## junction between SrZr0.5Ti0.5O3 and PbTiO3 on a (001) KTa0.25Nb0.75O3 substrate
an ML model of a dielectric-dependent hybrid+SOC results
remark: this method failed a lab check
electron barrier from SrZr0.5Ti0.5O3 into PbTiO3: -0.90 eV